Estimated by a model fitted to DFT

formula; space group; case; method; remark; (−/3−) transition level below the conduction band [eV]
monoclinic HfO2; P21/c; Li on Hf's site next to Sr on Hf's site; ML-predicted DFT-HSE06; shallow levels aren't counted; 4.03